These calculated values have been blurred a little, so none is exact.

Estimated ε(0/-) − Ev for the Se-C pair (Se_S–C_S) in molybdenite (molybdenum disulfide) (P63/mmc, No. 194) (remark: C_S–Se_S(-1) has its parts in two layers) (approximate r2SCAN): 0.68 eV.
Evaluating the ε(0/-) − Ev for Ca on Y's site next to a vacancy of Y in cubic Y2O3 (Ia-3) (remark: the host may rearrange around Ca_Y–v_Y(0); the host may rearrange around Ca_Y–v_Y(-1)) with approximate PBE0 gives about 1.5 eV.
What does approximate HSE06 give for the ε(-/2-) − Ev of the Zn-Mg pair (Zn_Ga–Mg_Ga) in zinc-blende gallium arsenide (remark: Mg_Ga–Zn_Ga(-1) may not be converged)? about 0.2 eV.
The approximate PBE0 prediction for the ε(-/3-) − Ev of the F-C pair (F_O–C_O) in HfO2 (hafnium oxide) (Pca21, No. 29) is 6.60 eV.
